Compound; Symmetry; Functional; Remark; Highest zone-center phonon frequency [cm⁻¹]
RaMg2V2O8; R-3; ML-r2SCAN meta-GGA; without LO-TO splitting; 921
AgCuHgSiS4; Pc; ML-r2SCAN meta-GGA; without LO-TO splitting; 512
La2Sc3BiO9; Pm; ML-HSE06 hybrid DFT; without LO-TO splitting; 684
Sr3Ga2Ge3S12; Ia-3d; ML-r2SCAN meta-GGA; without LO-TO splitting; 397
Ba2GeTiO6; P4mm; ML-r2SCAN meta-GGA; without LO-TO splitting; 727
CaLaFeNi2Pd; P1; ML-r2SCAN meta-GGA; without LO-TO splitting; 266
Ca3CdTe4O16; P2; ML-r2SCAN meta-GGA; without LO-TO splitting; 777
AgFeF5; C2/c; ML-r2SCAN+U; without LO-TO splitting; 580
TaV2C2; P2_1/m; ML-r2SCAN meta-GGA; without LO-TO splitting; 738
Y4Hf3O12; P-1; ML-r2SCAN0; without LO-TO splitting; 746
CrGe; P2_13; ML-r2SCAN meta-GGA; without LO-TO splitting; 287
NaTaAlGaN4; Pca21; ML-r2SCAN meta-GGA; without LO-TO splitting; 894
Ba4YCo3O12; R-3m; ML-r2SCAN+U; without LO-TO splitting; 730
PdSnF6; R-3; ML-r2SCAN meta-GGA; without LO-TO splitting; 595
SrMgO2; Pmmn; ML-r2SCAN meta-GGA; without LO-TO splitting; 582
Cs2GeF6; Fm-3m; ML-r2SCAN+rVV10; without LO-TO splitting; 608